# Machine-learning estimates for materials that may not exist (not first-principles results)

Ge0.3125Si0.6875/Al0.6875Ga0.3125As0.6875Sb0.3125 interface on InP(110)
functional: ML-HSE06 + SOC
remark: this method failed a lab check
conduction band lineup (Al0.6875Ga0.3125As0.6875Sb0.3125 measured from Si0.6875Ge0.3125): 0.86 eV